Neural-network predictions for real and hypothetical materials:

According to ML-DFT (r2SCAN), the Sc(NH<sub>3</sub>)Br<sub>3</sub>(11-2) surface in P-1 has a VBM depth below vacuum of 7.1 eV.
At the ML-DFT (r2SCAN) level, O vacancy in BaAlO(BO3) in Cccm (remark: further charges may be stable) shows an acceptor ionization energy (0/1-) of 6.1 eV.
According to ML-r2SCAN+rVV10, Si<sub>6</sub>H<sub>5</sub>AsF<sub>2</sub>O<sub>2</sub> in P2<sub>1</sub>/c has an effective mass of electrons of 1.5 m₀.
According to ML-DFT (r2SCAN), MgH<sub>2</sub> in Pnma has a clamped-ion dielectric permittivity ε(∞) of 4.0.